Ca1 F5 La1 (C2/c, #15) was studied in ML-r2SCAN meta-GGA, where its highest phonon frequency equals 491 cm-1.